Estimated by a model fitted to DFT

formula, symmetry, system, theory, remark, result
monoclinic Ga2O3, -, Al_Ga-Cl_i complex, surrogate HSE06, -, defect-pair binding energy for Al_Ga(0) + Cl_i(0) → Al_Ga–Cl_i(0) 0.15 eV
monoclinic HfO2, P21/c, "vacancy of O next to interstitial vanadium (V, which isn't a vacancy)", ML-DFT-HSE06, -, pairing energy (positive = bound) for v_O^• + vanadium_i^• ⇌ (v_O–vanadium_i)^•• 0.82 eV
rhombohedral LaAlO3, -, Ni in place of one La atom beside a Lu_La substitution, estimated HSE06, -, binding energy of the +2 complex 0.15 eV
cubic Sc2O3, Ia-3, interstitial Fe next to interstitial N, surrogate HSE06, shallow levels aren't counted, +3/+2 ionization level above the VBM 1.89 eV
alpha-Al2O3, R-3c, Ge on Al's site next to interstitial Al, ML-HSE06, -, stabilization energy of the pair in Ge_Al(-1) + Al_i(+3) → Ge_Al–Al_i(+2) 3.32 eV
Cu2O, Pn-3m, N on O's site next to Sr on Cu's site, surrogate HSE06, -, reaction energy gain for N_O(-1) + Sr_Cu(+1) → N_O–Sr_Cu(0) 0.73 eV
3C-SiC, F-43m, Na atom occupying a C site next to a Be interstitial, surrogate HSE06, -, binding energy (positive if they attract) (Na_C(-1) + Be_i(+2) → Na_C–Be_i(+1)) 2.66 eV
bixbyite Y2O3, -, Mn on the Y sublattice with substitutional Si on the Y site as its nearest neighbour, surrogate HSE06, shallow levels aren't counted, depth of the +2/+1 level below the CBM 4.07 eV